Crystal & Symmetry & Method & Direct absorption coefficient at 589 nm [per μm] \\
\hline
Sr4GeSi & R-3m & ML-r2SCAN shifted to the HSE06 gap & 22.7 \\
BaCaMnSe3 & Cmcm & ML-r2SCAN+rVV10 shifted to the HSE06 gap & 0.0 \\
SnSeO$_5$ & P1, triclinic & ML-r2SCAN shifted to the HSE06 gap & 0.0 \\
Mg$_2$MnSnSe$_5$ & Cmc2$_1$, orthorhombic & ML-r2SCAN+rVV10 shifted to the HSE06 gap & 7.6 \\
Zn$_2$Bi$_2$O$_5$ & P2$_1$/c, monoclinic & ML-r2SCAN shifted to the HSE06 gap & 0.0 \\
Tl$_3$CsF$_4$ & Cmmm, orthorhombic & ML-r2SCAN shifted to the HSE06 gap + spin-orbit coupling & 0.0 \\
B$_8$H$_6$MnCl$_2$N$_4$ & Cmcm, orthorhombic & ML-r2SCAN+rVV10 shifted to the HSE06 gap & 0.0 \\
Na$_4$Sr$_2$SnP$_4$ & Cc, monoclinic & ML-r2SCAN+rVV10 shifted to the HSE06 gap & 4.1 \\
In$_2$HfWO$_8$ & Cmmm, orthorhombic & ML-r2SCAN+U shifted to the HSE06 gap & 0.0 \\
AcPdSO$_6$ & P312, trigonal & ML-r2SCAN shifted to the HSE06 gap & 0.3 \\
LuTb$_{15}$O$_{24}$ & C2, monoclinic & ML-r2SCAN shifted to the HSE06 gap & 0.0 \\
Ge28H16N4O2S2 & Pm & ML-r2SCAN+rVV10 shifted to the HSE06 gap & 3.2 \\
Ca$_2$AgSbSe$_4$ & P2/m, monoclinic & ML-r2SCAN+rVV10 shifted to the HSE06 gap & 4.9 \\
C4H5IN4O2 & P-1 & ML-r2SCAN+rVV10 shifted to the HSE06 gap & 0.0 \\
GaIn(PO$_4$)$_2$ & Cm, monoclinic & ML-r2SCAN shifted to the HSE06 gap & 0.0 \\
Nd2Bi4O9 & P-3c1 & ML-r2SCAN+rVV10 shifted to the HSE06 gap & 0.0 \\